At the ML-r2SCAN+rVV10 level, B2S3 in C2/m shows a conduction-band effective mass of 0.66 m0.
According to ML-r2SCAN, RhNdGe2 in Cmcm has a ħω_p of 4.84 eV.
According to ML-r2SCAN+rVV10 with HSE06 band edges, ScRh3(100) [Pm-3m] deposited on Ba2PdF6(100) [Cmce] (remark: this method failed a lab check) has a Schottky barrier to the conduction band of 1.05 eV.
According to ML-r2SCAN+U, BePtF6 in R-3 has an average linear thermal expansion coefficient at 300 K of 19.3 ppm/°C.
At the ML-r2SCAN+rVV10 with HSE06 band edges level, Sb(0001) bonded to NaF(001) shows a Schottky barrier to the conduction band of 4.76 eV.
According to ML-r2SCAN+rVV10 with HSE06 band edges, RbYS2(10-14) [R-3m] deposited on BaTe(100) [Fm-3m] has a valence band offset (film relative to the substrate) of -0.93 eV.
According to ML-RPBE, ScPa(11-22) in P-6m2 has an energy of hydrogen adsorption with the revised Perdew–Burke–Ernzerhof (RPBE) functional of -0.77 eV.
According to ML-r2SCAN, Cr5Sr3 in Cmcm has a predicted band gap of 0.00 eV.
At the ML-r2SCAN with HSE06's shift level, amorphous Ge39Si36Se25 (remark: a learned potential made the glass; this method failed a lab check) shows a predicted Tauc gap of 0.91 eV.
According to ML-r2SCAN+rVV10, the AuIn2(111)–1L-PbI2 interface has an unrelaxed work of adhesion of 0.25 J/m^2.
At the ML-r2SCAN+rVV10 with HSE06 band edges level, CuAu(101) bonded to MgF2(101) shows a Schottky barrier to the conduction band of 3.60 eV.
According to ML-HSE06, Rb2LaNpO6 in Fm-3m has a predicted band gap of 3.11 eV.
According to ML-r2SCAN, Cu3Sn(110) in Pm-3m has a surface energy per unit area of 0.97 J/m^2.
At the ML-r2SCAN+rVV10 level, AlSb3Te6(01-18) in R-3m shows an IP of 4.89 eV.
According to ML-r2SCAN, GaScBN in P4/nmm has a compression modulus of 150 GPa.
At the ML-HSE06 level, TiGe3O8(001) in Immm (from the bulk band edges) shows an IP of 8.87 eV.
At the ML-r2SCAN level, CdCs7C2Br6N3 in P3m1 shows a predicted band gap of 3.73 eV.
At the ML-r2SCAN with HSE06 band edges level, a silicon-on-calcium antisite defect in Ca2Si3CO10 in P-1 (growth conditions most conducive to defect formation) (remark: further charges may be stable) shows an E_form (EF at midgap) of 4.02 eV.
According to an ML model of a dielectric-dependent hybrid+SOC, Ca0.5Pb0.5HfO3/K0.5Na0.5TaO3 on NdScO3(001) (remark: this method failed a lab check) has a valence band offset (first layer relative to the second layer) of 1.06 eV.
At the ML-r2SCAN+rVV10 level, monolayer BiOCl on Cr(110) shows an unrelaxed work of adhesion of 1.52 J/m^2.
According to ML-r2SCAN, Co6In2V10Mg18Ca3 in R3m has an enthalpy of formation of 0.03 eV per atom.
At the ML-r2SCAN level, the Ca–La exchange defect in La2CaO4 in Fd-3m (charge: 0) shows a formation energy of a pair of neighbouring anti-site defects of 0.39 eV.
According to ML-r2SCAN+rVV10, amorphous As52Sb13P8Te27 (remark: a learned potential made the glass) has a ΔE_form of 0.12 eV per atom.
According to ML-r2SCANh, Np4PuS10 in I4/m has a predicted band gap of 1.16 eV.